ML-RPBE predicts that the (110) chalcopyrite copper indium telluride surface has a ΔE_ads(OOH) at the RPBE level of 3.93 eV.
ML-r2SCAN meta-GGA predicts that the (100) Y2NiRh2Si3 surface in Amm2 has a H2O adsorption energy (r2SCAN) of -1.11 eV.